ML-r2SCAN predicts that RuPtAl$_{2}$ (space group Cmmm, orthorhombic) has an estimated band gap of 0.0 eV.
ML-r2SCAN gives Mn$_{2}$Zn$_{2}$Pt$_{3}$O$_{12}$ (space group P4bm, tetragonal) an estimated band gap of 0.8 eV.
ML-r²SCAN+rVV10 predicts that Cs$_{2}$(SH)(SeH) (space group P4$_{2}$/m, tetragonal) has an estimated band gap of 3.5 eV.
ML-r2SCAN gives AgMo3S4 (space group P-1) an estimated band gap of 0.0 eV.
ML-r2SCAN predicts that Mg2CuMn3 (space group Cmmm) has an estimated band gap of 0.0 eV.
ML-r2SCAN gives ordered Bi$_{2}$W$_{0.5}$Mo$_{0.5}$O$_{6}$ (space group P2$_{1}$, monoclinic) an estimated band gap of 2.5 eV.
ML-r2SCAN predicts that BaSr$_{2}$Nb$_{2}$Ru$_{2}$O$_{9}$ (space group P6$_{3}$/mmc, hexagonal) has an estimated band gap of 0.0 eV.
ML-r2SCAN gives ScMgCuGa (space group I4/mcm) an estimated band gap of 0.0 eV.